According to ML-r2SCAN meta-GGA, Li₄CeY₃S₈ (space group R3̄m) has an elastic tensor component C12 of 35 GPa.

At the ML-r2SCAN meta-GGA level, NiPd5 (space group P-62m) shows an elastic tensor component C12 of 148 GPa.

According to ML-r2SCAN meta-GGA, MgNi₄Ga₃ (space group P4/mmm) has an elastic tensor component C12 of 95 GPa.

At the ML-r2SCAN+U level, YNi₄In₃O₁₄ (space group R3̄m) shows an elastic tensor component C12 of 134 GPa.

At the ML-r2SCAN meta-GGA level, Ba₂Ag₆ZnGa (space group R3̄m) shows an elastic tensor component C12 of 41 GPa.

According to ML-r2SCAN meta-GGA, PrScO₃ (space group Pnma) has an elastic tensor component C12 of 120 GPa.

At the ML-r2SCAN meta-GGA level, Hf₁₄Zr₇Ni₂N₂₉ (space group Cmcm) shows an elastic tensor component C12 of 133 GPa.

At the ML-r2SCAN meta-GGA level, Zn3MnS4 (space group P-43m) shows an elastic tensor component C12 of 61 GPa.